Estimates for ideal, clean interfaces

When a P21/m Pt6Si5(001)/Fm-3m Co2MnSn(111) stack is calculated with ML-r2SCAN+rVV10, the interface separation energy is 4.1 J m-2.
When a P-6m2 WN(0001)/Pm-3m SrMg(111) stack is calculated with ML-r2SCAN+rVV10, the interface separation energy is 4 J m-2.